These calculated values have been blurred a little, so none is exact

Crystal & Space group & Case & Method & Remark & Result \\
\hline
bixbyite Y2O3 & - & nearest-neighbor pair of F on the O site and a F_O substitution & approximate HSE06 & - & defect-pair binding energy for F_O(0) + F_O(0) → F_O–F_O(0) 0.12 eV \\
diamond & - & P replacing a C atom paired with S replacing a C atom & approximate HSE06 & P_C–S_C(+3) may not be converged & binding energy (positive if they attract) (P_C(+1) + S_C(+2) → P_C–S_C(+3)) -3.03 eV \\
Hf0.5Zr0.5O2 in hafnia's polar orthorhombic form, with Hf and Zr in alternate (001) planes & - & Sc_Hf-V_O pair & approximate HSE06 & - & reaction energy gain for Sc_Hf(-1) + v_O(+1) → Sc_Hf–v_O(0) 0.22 eV \\
corundum (Al2O3) & - & Ca_Al-Ga_Al pair & approximate HSE06 & - & charge-neutral pair binding energy -0.12 eV \\
wurtzite ZnO & - & nearest-neighbour configuration of the Cl_O substitutional defect and Sn occupying one Zn site & approximate HSE06 & - & neutral complex dissociation energy -0.12 eV \\
rhombohedral LaAlO3 & - & Sr at a La site next to the O vacancy & approximate HSE06 & - & complex binding energy for total charge -1 0.01 eV \\
zinc-blende InP & F-43m & Cd on In's site next to S on P's site & approximate HSE06 & - & neutral-state association energy 2.01 eV \\
InGaZnO4 & P2/m & substitutional Ga on the Zn site in the first coordination shell of Ga occupying one Zn site, an ordered alloy & approximate HSE06 & - & binding energy for all-neutral constituents -0.63 eV \\
4H-SiC & P63mc & Mg on the Si site paired with a vacancy on the Si site & approximate HSE06 & Mg_Si–v_Si(-4) may not be converged; Mg_Si–v_Si can rearrange into a lower defect; v_Si can rearrange into a lower defect & energy lowering upon pairing, Mg_Si(-2) + v_Si(-2) → Mg_Si–v_Si(-4) -1.73 eV \\
wurtzite GaN & - & H at an interstitial site with Sn on the Ga sublattice as its nearest neighbour & approximate HSE06 & - & neutral complex dissociation energy 1.53 eV \\
m-HfO2 & - & Al_Hf-Cu_i pair & approximate HSE06 & - & complex binding energy, Al_Hf(0) + Cu_i(+2) → Al_Hf–Cu_i(+2) 1.81 eV \\
bixbyite In2O3 & - & nearest-neighbour pair of the O vacancy and F occupying one O site & approximate HSE06 & - & pair binding energy at total charge +3 -0.75 eV \\
rutile SnO2 & - & Ta_Sn substitution beside a gallium atom occupying a tin site & approximate HSE06 & - & binding energy (positive if they attract) (between neutral defects) 2.74 eV \\
cubic AlAs & - & 1NN complex of Be occupying one Al site with a single Si atom replacing Al & approximate HSE06 & - & binding energy (positive if they attract) (Fermi level at the valence band's top) 0.02 eV \\
α-quartz GeO2 & - & N at an O site beside Al at a Ge site & approximate HSE06 & - & binding energy of the complex formed via Al_Ge(-1) + N_O(0) → Al_Ge–N_O(-1) -0.63 eV \\
wurtzite AlN & - & Zn_Al substitutional defect in the first coordination shell of the Y_Al substitutional defect & approximate HSE06 & - & neutral binding energy -0.07 eV \\
zinc-blende CdTe & - & 1NN complex of H at an interstitial site with substitutional Na on the Cd site & approximate HSE06 & - & fixed-charge binding energy (q = 0) 1.03 eV \\
MgO & Fm-3m & complex of B in place of one Mg atom and Ti on the Mg site & approximate HSE06 & B_Mg–Ti_Mg(-2) has rearranged away from the named sites; the host may rearrange around B_Mg–Ti_Mg(-2); some electrons of B_Mg–Ti_Mg(-2) may be the host's own; B_Mg–Ti_Mg can rearrange into a lower defect; some electrons of B_Mg(-2) may be the host's own & fixed-charge binding energy (q = -2) 1.15 eV \\
β-Ga2O3 & - & S on the O sublattice and substitutional In on the Ga site on neighbouring sites & approximate HSE06 & In_Ga–S_O(+4) may not be converged; S_O(+4) may not be converged; the host may rearrange around S_O(+4) & pair binding energy at total charge +4 -0.15 eV \\
bulk 2H-WSe2 & - & substitutional Cl on the Se site next to the Re_W substitutional defect & approximate HSE06 & the donor level of Re_W is probably too deep & binding energy when E_F lies at the valence band's top -0.88 eV \\
BN & F-43m & C_B-Si_B pair & approximate HSE06 & - & equilibrium binding energy at the valence band's top -0.87 eV \\
hafnon, HfSiO4 & - & P replacing a Si atom next to Ti on the Hf site & approximate HSE06 & - & fixed-charge binding energy for P_Si(+1) + Ti_Hf(-2) → P_Si–Ti_Hf(-1) 1.3 eV \\
zinc-blende SiGe & - & complex of an interstitial O atom and B substituting for Ge at nearest-neighbour separation, an ordered alloy & approximate HSE06 & - & binding energy (positive if they attract) (B_Ge(-1) + O_i(0) → B_Ge–O_i(-1)) 0.56 eV \\
α-quartz SiO2 & - & Ge substituting for Si next to a Mg atom occupying a Si site & approximate HSE06 & the host may rearrange around Ge_Si–Mg_Si(+2); the host may rearrange around Mg_Si(+1); a lower state of Mg_Si(+1) may be missing & Fermi-level-dependent binding energy at the valence band's top 0.76 eV \\